Machine-learning estimates, not calculations

Zr5Te4 (100) on a CoGa (110) substrate by ML-r2SCAN+rVV10 -> work per unit area to separate the interface into two free surfaces 1 J m⁻²
Zr2Si (001) on a Bi (01-12) substrate by ML-r2SCAN+rVV10 -> work per unit area to separate the interface into two free surfaces 2.5 J m⁻²